| Compound | Space group | System | Method | Remark | Result |
|---|---|---|---|---|---|
| Pr4UN5 | I4/m | neutral N vacancy, N-rich | ML-r2SCAN | - | formation energy E_f 3.8 eV |
| RuGe | P2₁3 | gallium incorporated on the germanium sublattice | ML-DD-RSH-CAM | further charges may be stable | acceptor ionization energy (0/-1) 0.0 eV |